a-Al0.59Se0.41; ML-r²SCAN+rVV10 (remark: a learned potential made the glass); density: 3.40 g/cm³
a-Si0.61Te0.39Ox; ML-r²SCAN+rVV10 (remark: a learned potential made the glass); density: 3.71 g/cm³